Estimated by a model fitted to DFT

| Crystal | Method | Remark | Result |
|---|---|---|---|
| HgIn(10-14) on a CrN(100) substrate | ML-estimated r²SCAN+rVV10 | this method failed a lab check: work of separation | separation work 0.94 J/m2 |
| V(110) coating on orthorhombic perovskite-type YAlO3(001) | ML-estimated r²SCAN+rVV10 | this method failed a lab check: a work of adhesion's change between two substrates | ideal work of separation (W_sep) 2.46 J/m2 |